The following values are all machine-learning estimates of the named functional's results, rather than calculations or measurements. Some random noise has been added.

According to ML-HSE06, the binding energy of the complex for neutral defects (> 0 is attractive) for the (Mg_Be–Cd_Be) defect complex in wurtzite beryllium oxide equals 0.9 eV.
For the binding energy (positive if they attract) (between neutral defects) of the Cl_S-Be_W complex in 2H-tungsten disulfide (P63/mmc), ML-HSE06 yields 2.4 eV.
Here the binding energy (positive if they attract) (between neutral defects) for the V_{Se}-Zrᵢ complex in zinc blende ZnSe is given by ML-HSE06 as 2.33 eV.
ML-HSE06 binding energy (positive if they attract) (between neutral defects) for a pair made of interstitial Mo and Pt incorporated on the Ce sublattice (Mo<sub>i</sub>–Pt<sub>Ce</sub>) in ceria (ceric oxide) (Fm-3m, cubic): 3.48 eV.
We report the ML-HSE06 association energy (neutral pair from neutral constituents, isolated defects minus complex) for the (Al(Ge)–Sc(Ge)) defect complex in tetragonal GeO2 as 0.2 eV.
For the binding energy (positive if they attract) (between neutral defects) of the complex formed by a substitutional Ge impurity at the In site and the As vacancy (Ge_In–V_As) in CuAu-I ordered InGaAs2 (ordered alloy), ML-HSE06 yields 0.2 eV.
As for a vacancy of N next to Ni on Ga's site in wurtzite GaN (P63mc), the Eb (energy released on pairing) for neutral pair from neutral constituents with ML-HSE06 comes out at 1.73 eV.
Result for a complex of a sulfur-on-tellurium substitution and a hafnium interstitial defect in zinc blende cadmium telluride (F-43m), ML-HSE06 level, binding energy (neutral defects, positive = bound): 0.7 eV.
For reference, the ML-HSE06 E_b (neutral pair from neutral constituents, > 0 is attractive) for the complex formed by tantalum at an interstitial site and a magnesium-for-scandium substitution in cubic Sc2O3 is 5.3 eV.
The ML-HSE06 value of the binding energy (positive if they attract) (between neutral defects) for a complex of a substitutional barium impurity at the strontium site and the aluminum interstitial (Ba_Sr–Al_i) in tetragonal TiSrO3 is about 0.6 eV.
Turning to the P-Ag pair (P_{N}–Ag_{i}) in beta-N4Si3, the ML-HSE06 binding energy of the complex for neutral pair from neutral constituents (positive = bound) amounts to about 1.02 eV.
The ML-HSE06 value of the binding energy (positive if they attract) (between neutral defects) for a molybdenum interstitial defect adjacent to a molybdenum interstitial defect in baddeleyite (zirconium dioxide) is 0.8 eV.
The ML-HSE06 number for the complex binding energy (neutral defects, > 0 is attractive) of a Ti_i-Al_i pair in diamond (carbon) is 4.9 eV.
Applied to a nearest-neighbor C$_{\mathrm{O}}$–S$_{\mathrm{i}}$ pair in cubic scandium sesquioxide (#206), ML-HSE06 gives the complex binding energy (isolated defects minus complex) for neutral pair from neutral constituents as 3.24 eV.
The ML-HSE06 functional places the binding energy E_b (isolated defects minus complex) for neutral defects for a selenium dopant on an oxygen site next to an antimony dopant on a zirconium site (SeO–SbZr) in HZO (No. 7, an ordered alloy) at 0.32 eV.
